Estimated by a model fitted to DFT

## monoclinic HfO2, Si_i diffusion, q = -2
ML-estimated HSE results
migration barrier: 1.93 eV